Surrogate-model predictions

Task: estimate the ML-HSE06 result for a V_O vacancy next to a N atom at an interstitial site in monoclinic HfO2 [P21/c].
Answer: energy gain upon v_O(+2) + N_i(-1) → v_O–N_i(+1) 2.39 eV

Q: What does surrogate HSE06 give for a complex of Bi in place of one Ge atom and N in place of one Ge atom in diamond-cubic Ge [Fd-3m]?
A: The pair binding energy at total charge 0 is 1.32 eV.

Task: estimate the ML-estimated HSE06 result for the As_Zn-B_In complex in InGaZnO4 [P2/m] (an ordered alloy).
Answer: binding energy (positive if they attract) (between neutral defects) 0.44 eV

Task: estimate the ML-estimated HSE06 result for a single Zr atom replacing Al paired with substitutional W on the Al site at nearest-neighbour distance in α-Al2O3 [R-3c].
Answer: binding energy (positive if they attract) (W_Al(+2) + Zr_Al(+1) → W_Al–Zr_Al(+3)) -0.68 eV

Q: What does ML-predicted HSE06 give for an I atom occupying a C site paired with a Sc atom occupying a C site in 4H-SiC [P63mc]?
A: The pair binding energy for a Fermi level at mid-gap is 1.49 eV.

Q: What does estimated HSE06 give for C on Si's site next to interstitial Si in diamond cubic Si [Fd-3m]?
A: The binding energy (positive if they attract) (between neutral defects) is 1.39 eV.

Q: What does ML-estimated HSE06 give for a complex of the Cd-on-Zn substitution and Br occupying one Te site at nearest-neighbour separation in zinc-blende ZnTe?
A: The binding energy (positive if they attract) (Br_Te(0) + Cd_Zn(0) → Br_Te–Cd_Zn(0)) is 0.19 eV.

Q: What does estimated HSE06 give for La on Hf's site next to Sc on Hf's site in Hf0.5Zr0.5O2 in hafnia's polar orthorhombic form, with Hf and Zr in alternate (001) planes?
A: The binding energy (positive if they attract) (between neutral defects) is 1.01 eV.

Task: estimate the ML-estimated HSE06 result for Ag on Al's site next to S on N's site in wurtzite AlN.
Answer: defect-pair binding energy for Ag_Al(0) + S_N(+1) → Ag_Al–S_N(+1) 0.71 eV

Task: estimate the ML-estimated HSE06 result for one Na atom in place of a host Ga atom directly beside a single Ca atom replacing Ga in wurtzite GaN.
Answer: binding energy (Fermi level at the valence band's top) 0.98 eV

Task: estimate the ML-estimated HSE06 result for a nearest-neighbor pair of Ti in place of one Cd atom and K replacing a Cd atom in zinc-blende CdTe.
Answer: binding energy (positive if they attract) (K_Cd(-1) + Ti_Cd(0) → K_Cd–Ti_Cd(-1)) 0.1 eV

Task: estimate the ML-estimated HSE06 result for a C interstitial beside substitutional Sn on the Si sublattice in α-quartz SiO2.
Answer: binding energy (positive if they attract) (between neutral defects) 1.06 eV

Q: What does surrogate HSE06 give for substitutional C on the Si site adjacent to the K interstitial in zinc-blende SiGe [F-43m] (an ordered alloy)?
A: The neutral-state association energy is 0.03 eV.

Q: What does ML-estimated HSE06 give for a complex of substitutional carbon on the tungsten sublattice and titanium substituting for tungsten in 2H-WS2 [P63/mmc]?
A: The energy lowering upon pairing, C_W(0) + Ti_W(0) → C_W–Ti_W(0) is 0.42 eV.

Q: What does estimated HSE06 give for the Cl_O-Re_Zn pair in wurtzite ZnO?
A: The binding energy for all-neutral constituents is -0.78 eV.

Q: What does ML-predicted HSE06 give for Cl substituting for O next to an In atom occupying an O site in c-In2O3?
A: The fixed-charge binding energy for Cl_O(+1) + In_O(+5) → Cl_O–In_O(+6) is -1.08 eV.

Q: What does estimated HSE06 give for C on B's site next to interstitial Ni in cubic BN?
A: The complex binding energy, C_B(-1) + Ni_i(0) → C_B–Ni_i(-1) is 2.58 eV.

Task: estimate the ML-HSE06 result for As on P's site next to Re on Ga's site in zinc-blende GaP [F-43m].
Answer: binding energy (positive if they attract) (As_P(0) + Re_Ga(0) → As_P–Re_Ga(0)) 0.28 eV

Q: What does estimated HSE06 give for interstitial C next to interstitial Ni in bixbyite Sc2O3?
A: The binding energy of the +1 complex is 0.82 eV.

Q: What does ML-predicted HSE06 give for a Be_Mo substitution beside a Ba_Mo substitution in bulk 2H-MoS2?
A: The binding energy for E_F pinned at the valence band's top is 2.31 eV.

Task: estimate the estimated HSE06 result for the Hf_Al-P_Al pair in rhombohedral LaAlO3.
Answer: binding energy (positive if they attract) (Hf_Al(+1) + P_Al(+2) → Hf_Al–P_Al(+3)) -0.13 eV

Q: What does ML-estimated HSE06 give for a complex of Na replacing a Ga atom and a vacancy on the Ga site in monoclinic Ga2O3?
A: The binding energy (positive if they attract) (Na_Ga(-1) + v_Ga(+1) → Na_Ga–v_Ga(0)) is 1.79 eV.

Q: What does ML-HSE06 give for a single F interstitial and a single Li atom replacing Sn on neighbouring sites in litharge-type SnO?
A: The binding energy (Fermi level at the valence band's top) is 0.96 eV.

Q: What does ML-predicted HSE06 give for a complex of the As-on-O substitution and a single S atom replacing O at nearest-neighbour separation in quartz-type GeO2?
A: The binding energy (positive if they attract) (between neutral defects) is 0.76 eV.